Source of all values: a machine-learned model estimating the named method's output, not calculations or measurements. Some random noise has been added.

Modelling substitutional Si at the germanium(110) face beneath a layer of trimolybdenum silicide (A15) (remark: an idealized interface) with ML-estimated r²SCAN, one finds that the interfacial segregation energy is about -0.1 eV.
The predicted segregation energy per dopant atom for interstitial W at the junction of osmium and silicon(100) (remark: an idealized interface), using ML-estimated r²SCAN, is -2.45 eV.
Going by ML-estimated r²SCAN, the bulk-to-interface segregation energy for a single Co interstitial at the interface of germanium(110) with an overlayer of yttrium monosilicide (remark: an idealized interface) should be -2.21 eV.
ML-estimated r²SCAN | In on the Ge sublattice at the boundary between germanium(111) and a film of titanium digermanide (C54) (remark: an idealized interface) | dopant segregation energy (best interface site relative to the semiconductor interior, negative if the interface is preferred) | -0.45 eV
For the dopant segregation energy of a single Pt interstitial in the interfacial region of Ru₂Si (Co2Si type)/germanium(110) (remark: an idealized interface), ML-estimated r²SCAN yields -2.34 eV.
The solute segregation energy (energy with the dopant at its preferred interface site less that with it in the semiconductor) for substitutional Bi located at the silicon(110)/Pt₃In boundary (remark: an idealized interface), according to ML-estimated r²SCAN, is -1.65 eV.
The ML-estimated r²SCAN segregation energy per dopant atom for substitutional In on the Si site sitting between the Ti₀.₈B₀.₂O₁.₆₃N₀.₁₈ film and the SiGe(100) surface (remark: an idealized interface; a learned potential made the glass) is -0.56 eV.
Method: ML-estimated r²SCAN; property: segregation energy; structure: one S atom in an interstitial position located at the silicon(110)/iridium monosilicide boundary (remark: an idealized interface); value: -1.74 eV.
For the C_i defect at the plane of contact between palladium monosilicide (MnP type) and germanium(111) (remark: an idealized interface), the bulk-to-interface transfer energy (dopant energy at the best interface site minus that in the semiconductor) expected from ML-estimated r²SCAN is -2.39 eV.
